{"compound": "GaN/a-Al0.6Tm0.4O1.5 interface", "method": "ML-r²SCAN with hybrid band edges", "remark": "a learned potential made the glass; this method failed a lab check; 4f levels left out", "conduction band offset (Al0.6Tm0.4O1.5 relative to GaN) [eV]": 2.07}
{"compound": "InGaP2/a-Y0.9Hf0.1O1.55 interface", "method": "ML-r²SCAN with hybrid band edges, after melting in r²SCAN", "remark": "this method failed a lab check", "conduction band offset (Y0.9Hf0.1O1.55 relative to InGaP2) [eV]": 1.69}
{"compound": "Ge/a-Be0.8Ti0.2O2.3 interface", "method": "ML-r²SCAN with hybrid band edges", "remark": "a learned potential made the glass; this method failed a lab check", "conduction band offset (Be0.8Ti0.2O2.3 relative to Ge) [eV]": 2.25}
{"compound": "Ge/a-Ta2O5 interface", "method": "ML-r²SCAN with hybrid band edges", "remark": "a learned potential made the glass; this method failed a lab check", "conduction band offset (Ta2O5 relative to Ge) [eV]": 1.59}
{"compound": "WSe2 monolayer/a-Zr0.6Hf0.4O1.22N0.52 interface", "method": "ML-r²SCAN with hybrid band edges", "remark": "a learned potential made the glass; this method failed a lab check", "conduction band offset (Zr0.6Hf0.4O1.22N0.52 relative to WSe2) [eV]": 0.91}
{"compound": "In2AsP/a-Dy0.6Al0.4O1.5 interface", "method": "ML-r²SCAN with hybrid band edges", "remark": "a learned potential made the glass; this method failed a lab check; 4f levels left out", "conduction band offset (Dy0.6Al0.4O1.5 relative to In2AsP) [eV]": 3.00}
{"compound": "GaN/a-P0.9Be0.1O2.35 interface", "method": "ML-r²SCAN with hybrid band edges", "remark": "a learned potential made the glass; this method failed a lab check", "conduction band offset (P0.9Be0.1O2.35 relative to GaN) [eV]": 4.86}
{"compound": "amorphous Ta0.8Sc0.2O2.3 on GaAs", "method": "ML-r²SCAN with hybrid band edges", "remark": "a learned potential made the glass; this method failed a lab check", "conduction band offset (Ta0.8Sc0.2O2.3 relative to GaAs) [eV]": 1.34}
{"compound": "GaN/a-Yb0.6Sc0.4O1.5 interface", "method": "ML-r²SCAN with hybrid band edges", "remark": "a learned potential made the glass; this method failed a lab check", "conduction band offset (Yb0.6Sc0.4O1.5 relative to GaN) [eV]": 1.61}
{"compound": "amorphous Nb0.9Al0.1O2.4 on GaAs", "method": "ML-r²SCAN with hybrid band edges", "remark": "a learned potential made the glass; this method failed a lab check", "conduction band offset (Nb0.9Al0.1O2.4 relative to GaAs) [eV]": 0.58}
{"compound": "InGaAs2/a-Si2P2O9 interface", "method": "ML-r²SCAN with hybrid band edges", "remark": "a learned potential made the glass; this method failed a lab check", "conduction band offset (Si2P2O9 relative to InGaAs2) [eV]": 4.77}
{"compound": "GaN/a-Ba0.7Lu0.3O1.15 interface", "method": "ML-r²SCAN with hybrid band edges", "remark": "a learned potential made the glass; this method failed a lab check", "conduction band offset (Ba0.7Lu0.3O1.15 relative to GaN) [eV]": 1.03}
{"compound": "amorphous Ti0.6In0.4O1.8 on SiGe", "method": "ML-r²SCAN with hybrid band edges", "remark": "a learned potential made the glass; this method failed a lab check", "conduction band offset (Ti0.6In0.4O1.8 relative to SiGe) [eV]": 0.49}
{"compound": "GaN/a-Hf0.6B0.4O1.8 interface", "method": "ML-r²SCAN with hybrid band edges", "remark": "a learned potential made the glass; this method failed a lab check", "conduction band offset (Hf0.6B0.4O1.8 relative to GaN) [eV]": 2.59}
{"compound": "GaN/a-Ca0.6Ta0.4O1.6 interface", "method": "ML-r²SCAN with hybrid band edges", "remark": "a learned potential made the glass; this method failed a lab check", "conduction band offset (Ca0.6Ta0.4O1.6 relative to GaN) [eV]": 1.80}
{"compound": "WSe2 monolayer/a-Zr0.6Ge0.4O2 interface", "method": "ML-r²SCAN with hybrid band edges", "remark": "a learned potential made the glass; this method failed a lab check", "conduction band offset (Zr0.6Ge0.4O2 relative to WSe2) [eV]": 0.81}